crystal, method, remark, hole barrier from the first layer into the second [eV]
Y0.5Bi0.5ScO3/NaNbO3 on AgTaO3(001), an ML model of a dielectric-dependent hybrid + SOC, this method failed a lab check, 0.97
β-Al1.5Ga0.5O3/β-Al0.75In0.25GaO3 on β-AlGaO3(−201), an ML model of a dielectric-dependent hybrid + SOC, this method failed a lab check, -0.52
"junction between YxBi1−xScO3 (x = 0.5) and LaxBi1−xInO3 (x = 0.5), coherently strained to (001)-oriented LSAT", an ML model of a dielectric-dependent hybrid + SOC, this method failed a lab check, 0.22
"junction between AgTaO3 and BaxSr1−xGeO3 (x = 0.5), coherently strained to (001)-oriented SrSnO3", an ML model of a dielectric-dependent hybrid + SOC, this method failed a lab check, 0.19